Compound  Symmetry  System  Theory  M_tot(with vacancy) − M_tot(pristine) [Bohr magnetons]
Al2O5Sr2  #46  neutral point defect V_O  ML-r2SCAN+rVV10  -0.002
CdGeN4Y2  #121  neutral point defect V_N  ML-r2SCAN  0.938
Hf4TaC4N  I4/m  neutral N vacancy  ML-r2SCAN  0.001
In6Ni4Pt6Sb3SeZr10  #1  neutral point defect V_In  ML-r2SCAN  0.003
HgMg3O4  #31  neutral point defect V_Mg  ML-r2SCAN  1.483
AsBO5Ti  #34  neutral point defect V_O  ML-r2SCAN  -0.006
AcKTe2  #166  neutral point defect V_Te  ML-r2SCAN+rVV10  0.011
YAgTe2  P2/m  neutral Ag vacancy  ML-r2SCAN  -0.001
cobalt metasilicate  #2  neutral point defect V_O  ML-r2SCAN+U  0.002
CCdTi3  #221  neutral point defect V_C  ML-r2SCAN  0.006
Au2GaSc  #225  neutral point defect V_Sc  ML-r2SCAN  -0.001
AgMgPt  #189  neutral point defect V_Pt  ML-r2SCAN  -0.002